* NaNO$_{3}$ [P$\bar{1}$], F-for-O substitution (FO): ML-r²SCAN with HSE06 band edges (remark: further charges may be stable) trap level E$_{t}$ − E$_{v}$ (0/-) 2.98 eV
* LiSm$_{2}$YTe$_{5}$ [C2/c], Li vacancy defect (VLi): ML-hybrid DFT (HSE06) (remark: further charges may be stable; 4f levels left out) trap level E$_{t}$ − E$_{v}$ (0/-) 0.00 eV
* MgP$_{2}$O$_{6}$ [C2/c], Li-for-Mg substitution (LiMg): ML-hybrid DFT (HSE06) (remark: further charges may be stable) trap level E$_{t}$ − E$_{v}$ (0/-) 0.95 eV
* Bi2Te2S [R-3m], N on S's site: ML-r²SCAN+rVV10 with HSE06 band edges (remark: further charges may be stable) trap level E$_{t}$ − E$_{v}$ (0/-) 0.00 eV